# Estimates from a network trained on simulations for possibly hypothetical materials (not simulated directly)

* Ti5Si4 (space group #92), (110)-oriented surface: ML-PBEsol work function 4.60 eV
* Rh (111) on top of monazite-type LaPO4 (010): ML-r2SCAN+rVV10 with HSE06 band edges electron barrier 3.99 eV
* Ru3In deposited on a-SiO2: ML-r²SCAN (remark: a learned potential made the glass) unrelaxed work of separation 0.27 J/m²
* Cr2SnMnO8 (space group #65): ML-r2SCAN+U formation energy -1.96 eV per atom